Estimates, from a fitted model

# ML-estimated high-frequency dielectric constant
ZrOCl: 5.2
GaO3Sm: 4.16
PbZr₀.₆₄Ti₀.₃₆O₃ (lead zirconium titanium oxide): 5.7
CaAg3I5: 4.62
Ti₂In₂O₇ (titanium indium oxide): 5.2
Li₄HoScO₅ (lithium holmium scandium oxide): 3.45
F5InLa2O2: 2.98
Rb₂Y₆Mn₃Se₁₃ (rubidium yttrium manganese selenide): 6.0
Pnma YbBiO3: 5.1
SnSb₂Se₆: 13.6
K₃HfCl₇ (potassium hafnium chloride): 2.67
YGa₆O₁₂ (yttrium gallium oxide): 3.66
Ti₃Mo₂Cl₉ (titanium molybdenum chloride): 4.87
Pd₂N₃ (palladium nitride): 12.5
Eu₀.₈Sr₀.₂S (europium strontium sulfide): 5.4
LiBrO3: 3.01
Al₀.₄₁Zn₀.₀₀₉Co₀.₀₂₁Ga₀.₅₆N (P6₃mc, hexagonal): 4.61
CrMoO₃ (chromium molybdenum oxide): 6.5
LiNbSiO₅ (Pnma, orthorhombic): 3.64
BaP₂S₆: 4.49
Ca₄Mn₂P₅ (calcium manganese phosphide): 9.9
Si₂WCl₁₄: 3.26
Fe₀.₇₉Cu₀.₂₁Cr₂S₄ (iron copper chromium sulfide): 12.2
As₃BrLa₆Se₄: 8.3
Te(BrO₃)₄: 3.90
Al₀.₆₄In₀.₁₃B₀.₁₇₂₅Ga₀.₀₅₇₅N: 4.45
MgMnF₄ (magnesium manganese fluoride): 1.95
CuN₄O₁₁: 2.68
Na₃Au₃Li₂O₇ (sodium gold lithium oxide): 4.29
Na₂Ni₃O₄ (sodium nickel oxide): 4.01
CaCu3Ti4S12: 13.0
SnI₂F₁₄: 2.39